Estimated by a model fitted to DFT

ML-predicted HSE06 hybrid DFT run on bixbyite In2O3 [Ia-3], Be on In's site next to Ca on In's site finished: E_bind ((Be(In)–Ca(In))^{+1} formed from Be(In)^{+1} + Ca(In)^{0}, positive if bound) = 1.24 eV
estimated HSE06 hybrid DFT run on CuAu-I ordered InGaAs2 [P-4m2], Te on As's site next to Zn on Ga's site, an ordered alloy finished: E_bind ((Te(As)–Zn(Ga))^{0} formed from Te(As)^{+1} + Zn(Ga)^{-1}, positive if bound) = 0.44 eV
ML-estimated HSE06 hybrid DFT run on hafnon (HfSiO4), substitutional Cu on the Hf site paired with substitutional B on the Si site finished: E_bind (neutral pair from neutral constituents, positive if bound) = 1.3 eV
ML-predicted HSE06 hybrid DFT run on bixbyite Y2O3, substitutional Li on the Y site paired with substitutional Al on the Y site finished: E_bind ((Al(Y)–Li(Y))^{-2} formed from Al(Y)^{0} + Li(Y)^{-2}, positive if bound) = 0.34 eV
surrogate HSE06 hybrid DFT run on monoclinic ZrO2, N interstitial paired with substitutional Hf on the Zr site (remark: shallow levels aren't counted) finished: (−1/+1) defect level above the top of the valence band = 2.54 eV
ML-predicted HSE06 hybrid DFT run on wurtzite AlN, substitutional Re on the Al site paired with substitutional Be on the Al site (remark: shallow levels aren't counted) finished: (0/+1) defect level above the top of the valence band = 2.68 eV
ML-r2SCAN meta-GGA run on bulk 2H-MoS2, Ni(i) migration, 1+ charge state finished: migration barrier = 0.72 eV
ML-HSE06 hybrid DFT run on ordered Hf0.5Zr0.5O2 [#7], native O interstitial paired with substitutional Y on the Hf site, alloy in an ordered configuration finished: E_bind ((Y(Hf)–O(i))^{+2} formed from Y(Hf)^{0} + O(i)^{+2}, positive if bound) = 0.67 eV
surrogate r2SCAN meta-GGA run on rutile SnO2, Ge(i) migration, 4+ charge state finished: migration barrier = 0.45 eV
ML-predicted HSE06 hybrid DFT run on wurtzite ZnO [P63mc], Al on Zn's site next to N on O's site finished: E_bind (neutral pair from neutral constituents, positive if bound) = 1.99 eV
surrogate HSE06 hybrid DFT run on zinc-blende GaAs [F-43m], P on As's site next to Zn on Ga's site finished: E_bind ((P(As)–Zn(Ga))^{-1} formed from P(As)^{0} + Zn(Ga)^{-1}, positive if bound) = 0.06 eV
ML-HSE06 hybrid DFT run on ZnTe [F-43m], Ge on Zn's site next to Nb on Zn's site finished: E_bind (neutral pair from neutral constituents, positive if bound) = 0.19 eV
ML-HSE06 hybrid DFT run on monoclinic Ga2O3, F interstitial paired with substitutional Sr on the Ga site finished: E_bind ((Sr(Ga)–F(i))^{-2} formed from Sr(Ga)^{-1} + F(i)^{-1}, positive if bound) = 0.36 eV
ML-estimated HSE06 hybrid DFT run on zinc-blende CdTe, Ca(i) migration, 2+ charge state finished: migration barrier = 0.9 eV
estimated HSE06 hybrid DFT run on corundum Al2O3, vacancy-mediated As diffusion on the O sublattice, 3+ charge state finished: migration barrier = 2.7 eV
estimated HSE06 hybrid DFT run on 4H-SiC, substitutional F on the C site paired with substitutional Bi on the Si site (remark: shallow levels aren't counted) finished: (0/+2) defect level below the bottom of the conduction band = 1.3 eV